Q: What does ML-r²SCAN give for K6 O1 (I4/mmm)?
A: The N(EF) is 0.54 per eV per atom.